{"formula": "Fm-3m HfC(100) on P63mc AlN(11-20), fit 4", "xc": "ML-r2SCAN+rVV10 with HSE06 band edges", "remark": "this method failed a lab check", "electron barrier [eV]": 3.13}
{"formula": "amorphous Si81Mg11Sc8 oxide", "xc": "an ML model of a learned potential", "density [g/cm³]": 2.33}
{"formula": "In2O2(CN2)", "sg": "P-3m1", "case": "(01-11) surface plane", "xc": "ML-r2SCAN", "ionization energy [eV]": 6.02}
{"formula": "Na2ZnH4", "sg": "Pnma", "case": "Mg on Na's site", "xc": "ML-HSE06", "remark": "further charges may be stable", "transition level above valence band (+1/0) [eV]": 4.41}
{"formula": "CoGaTaS5", "sg": "P2_1/m", "xc": "ML-r2SCAN+rVV10", "shear modulus [GPa]": 22.2}
{"formula": "SrSnO3/KTaO3 (substrate: Ba0.5Ca0.5ZrO3(001))", "xc": "an ML model of a dielectric-dependent hybrid + spin-orbit coupling", "remark": "this method failed a lab check", "electron barrier from the first layer into the second [eV]": 0.03}
{"formula": "In2(CN2)3", "sg": "R-3c", "xc": "ML-DD-r2SCANH with spin-orbit coupling", "predicted band gap [eV]": 4.58}
{"formula": "a-Al2O3 with a largely disordered MgSr metal gate, interfacial oxygen 4.5 nm⁻²", "xc": "ML-r2SCAN", "remark": "a learned potential made the glass; this method failed a lab check", "effective work function [eV]": 3.07}
{"formula": "film of NbP(001) (I4_1md) on Lu2WO6(101) (P2/c)", "xc": "ML-r2SCAN+rVV10 with HSE06 band edges", "remark": "this method failed a lab check", "electron barrier [eV]": 0.58}
{"formula": "a-ZrO2 with a Zn3Ca metal gate", "xc": "ML-r2SCAN", "remark": "a learned potential made the glass; this method failed a lab check", "effective work function [eV]": 3.55}
{"formula": "Y2Ti2Si2C", "sg": "I4/mmm", "xc": "ML-r2SCAN", "plasma frequency [eV]": 2.27}
{"formula": "In0.75Al0.25P/In0.75Ga0.25As (substrate: InP(110))", "xc": "ML-HSE06 + spin-orbit coupling", "remark": "this method failed a lab check", "hole barrier from the first layer into the second [eV]": -0.60}
{"formula": "amorphous aluminum tantalum oxynitride (Al0.93Ta0.07O0.785N0.523)", "xc": "ML-r2SCAN+rVV10", "remark": "a learned potential made the glass", "formation energy [eV/atom]": -2.41}
{"formula": "Nb6Te11Ir6C3Se4", "sg": "P6_3/mmc", "xc": "ML-r2SCAN", "phonon-limited resistivity at 300 K [μΩ cm]": 118}
{"formula": "a-Al2O3 with a LaY metal gate", "xc": "ML-r2SCAN", "remark": "a learned potential made the glass; this method failed a lab check", "effective work function [eV]": 3.44}
{"formula": "Sn2Ge3Br2Cl5F3", "sg": "P-4", "xc": "ML-r2SCAN", "shear modulus [GPa]": 4.47}
{"formula": "Ag3In5Sc2Se6", "sg": "I-43m", "xc": "ML-HSE06", "predicted band gap [eV]": 1.26}
{"formula": "P63/mmc Ti2AlN(0001) on C2/m Al4SiO8(20-1)", "xc": "ML-r2SCAN+rVV10", "remark": "this method failed a lab check", "work of separation [J/m²]": 1.92}
{"formula": "Na2Si6HN9", "sg": "Pnma", "xc": "ML-HSE06", "predicted band gap [eV]": 5.30}
{"formula": "monolayer PtTe2 on Rh(100)", "xc": "ML-r2SCAN+rVV10 with HSE06 band edges", "remark": "this method failed a lab check", "electron barrier [eV]": 1.02}
{"formula": "Mg2TeS", "sg": "I-42d", "xc": "ML-r2SCANh", "predicted band gap [eV]": 3.68}
{"formula": "CaLa2Se4", "sg": "P2/m", "xc": "ML-PBEsol", "bulk modulus [GPa]": 40.2}
{"formula": "Sr2Nb9Cu6SiAg16", "sg": "C2/m", "xc": "ML-r2SCAN", "plasma frequency [eV]": 2.84}
{"formula": "V2Ni4BiP3", "sg": "Pmc21", "xc": "ML-rev-vdW-DF2", "energy of formation [eV/atom]": -0.55}
{"formula": "Ca4Sb2O(001) (I4/mmm)/InGaZnO4(11-20) (R3m) interface", "xc": "ML-r2SCAN+rVV10", "remark": "this method failed a lab check", "work of separation [J/m²]": 1.26}
{"formula": "TmTiGe", "sg": "P4/nmm", "xc": "ML-r2SCAN", "plasma frequency [eV]": 2.74}
{"formula": "Si/Si0.6875Ge0.1875Sn0.125 (substrate: GaAs(110))", "xc": "ML-HSE06 + spin-orbit coupling", "remark": "this method failed a lab check", "hole barrier from the first layer into the second [eV]": -0.26}
{"formula": "amorphous Al52Ti48 oxynitride with 49% N", "xc": "ML-r2SCAN with HSE06's shift", "remark": "a learned potential made the glass; this method failed a lab check", "predicted Tauc gap [eV]": 3.27}
{"formula": "HfSi2 on α-Ga2O3(0001)", "xc": "ML-r2SCAN with HSE06 band edges", "remark": "this method failed a lab check", "electron barrier [eV]": 0.13}
{"formula": "AlGaN2(0001) contacted by CaAu5", "xc": "ML-r2SCAN with HSE06 band edges", "remark": "this method failed a lab check", "electron barrier [eV]": 1.77}
{"formula": "AgCd2GaSe4", "sg": "I-42m", "case": "cadmium vacancy defect, growth conditions most conducive to defect formation", "xc": "ML-r2SCAN+rVV10 with HSE06 band edges", "remark": "further charges may be stable", "formation energy with Fermi level in mid gap [eV]": 1.34}
{"formula": "AlGaN2(10-10) contacted by Pd5In3", "xc": "ML-r2SCAN with HSE06 band edges", "remark": "this method failed a lab check", "electron barrier [eV]": 2.28}